A fitted model's guesses for materials that may not exist:

ML-HSE06 on a learned potential's paths gives migration of the As vacancy in monoclinic Na2Ge2As2Pt2Se3S3 [P2_1/c] (ion charge: 1, path: the easiest) a migration barrier of 1.2 eV. ML-HSE06 with spin–orbit coupling predicts that In0.125Ga0.875P0.75Sb0.25/AlAs on Al0.1875Ga0.8125P(001) (remark: this method failed a lab check) has a valence band step from AlAs to In0.125Ga0.875P0.75Sb0.25 of 0.7 eV.